Estimated by a model fitted to DFT

[ML-r2SCAN+rVV10] ZrGe2(010)/ScPt(110) interface: work per unit area to separate the interface into two free surfaces = 2.6 J/m^2
[ML-r2SCAN+rVV10] YPtSb(110)/Tl2PtCl6(100) interface: work per unit area to separate the interface into two free surfaces = 1 J/m^2
[ML-r2SCAN+rVV10] HfIr3(110)/Co2B(101) interface: work per unit area to separate the interface into two free surfaces = 5.3 J/m^2
[ML-r2SCAN+rVV10] Rb2PtCl6(111)/SrH2(100) interface: work per unit area to separate the interface into two free surfaces = 0.4 J/m^2
[ML-r2SCAN+rVV10] Ba2ZnN2(001)/MgRh2O4(100) interface: work per unit area to separate the interface into two free surfaces = 3.2 J/m^2
[ML-r2SCAN+rVV10] Fm-3m Cs2TeCl6(110) on P-3m1 Ba3MgNb2O9(11-20): work per unit area to separate the interface into two free surfaces = 0.7 J/m^2
[ML-r2SCAN+rVV10] Ga(100)/TiTe2(0001) interface: work per unit area to separate the interface into two free surfaces = 0.5 J/m^2
[ML-r2SCAN+rVV10] P4/mmm FePt(001) on I-4 Zr3Te(110): work per unit area to separate the interface into two free surfaces = 5.1 J/m^2
[ML-r2SCAN+rVV10] I4/mcm Hf2Si(001) on I4/mmm Ca4P2O(001) (remark: this method failed a lab check: work of separation): work per unit area to separate the interface into two free surfaces = 1.6 J/m^2
[ML-r2SCAN+rVV10] P63/mmc Tb(0001) on I4/mcm W5Si3(100): work per unit area to separate the interface into two free surfaces = 3.6 J/m^2
[ML-r2SCAN+rVV10] RuO2(110)/ZrTe(11-20) interface: work per unit area to separate the interface into two free surfaces = 3.7 J/m^2
[ML-r2SCAN+rVV10] R-3m RbLuSe2(0001) on P4/nmm Ba2OTe(001): work per unit area to separate the interface into two free surfaces = 0.1 J/m^2
[ML-r2SCAN+rVV10] Mg(0001) on Ca-ended CaSnO3(010) (orthorhombic perovskite structure) (remark: this method failed a lab check: a work of adhesion's change between two substrates): reversible work per unit area to separate the interface into two free surfaces = 1 J/m^2
[ML-r2SCAN+rVV10] Pm-3n Mo3Ga(100) on I4/mmm TaNi2(112): work per unit area to separate the interface into two free surfaces = 4.9 J/m^2
[ML-r2SCAN+rVV10] Pmmn Cu3Sn(001) on Pnma PdGe(101): work per unit area to separate the interface into two free surfaces = 1.9 J/m^2
[ML-r2SCAN+rVV10] Pt(100)/K3Bi(10-10) interface (remark: this method failed a lab check: work of separation): work per unit area to separate the interface into two free surfaces = 1.8 J/m^2
[ML-r2SCAN+rVV10] I4/mmm K2MgH4(001) on P41212 MgAs4(101): work per unit area to separate the interface into two free surfaces = 0.5 J/m^2
[ML-r2SCAN+rVV10] In(110)/Co2AlSi2(11-20) interface: work per unit area to separate the interface into two free surfaces = 1.7 J/m^2
[ML-r2SCAN+rVV10] P63/mmc Os(0001) on P6/mmm AlB2(0001): work per unit area to separate the interface into two free surfaces = 4.5 J/m^2
[ML-r2SCAN+rVV10] IrGe(001)/Cs2Se3(110) interface (remark: this method failed a lab check: work of separation): work per unit area to separate the interface into two free surfaces = 0.8 J/m^2
[ML-r2SCAN+rVV10] CuS(0001)/Ti2O3(11-20) interface: work per unit area to separate the interface into two free surfaces = 1.2 J/m^2
[ML-r2SCAN+rVV10] P42/mnm MoO2(001) on Fm-3m Xe(100) (remark: this method failed a lab check: work of separation): work per unit area to separate the interface into two free surfaces = 0.2 J/m^2
[ML-r2SCAN+rVV10] Gd2BiO2(001)/Ba2In2O5(100) interface (remark: this method failed a lab check: work of separation): work per unit area to separate the interface into two free surfaces = 3.2 J/m^2
[ML-r2SCAN+rVV10] Al(111)–ZnAl2O4(001) (spinel structure) interface (remark: this method failed a lab check: a work of adhesion's change between two substrates): reversible work per unit area to separate the interface into two free surfaces = 1 J/m^2